## In5Br9 in R-3c
ML-r2SCAN+rVV10 shifted to the HSE06 gap results
refractive index at 589 nm for light polarized along c: 2.28